Estimated by a model fitted to DFT

According to ML-estimated r²SCAN+rVV10, Fm-3m Pd(110) on P42/mnm Bi2MgO6(110) (remark: this method failed a lab check: work of separation) has an ideal work of separation (W_sep) of 2.64 J/m^2.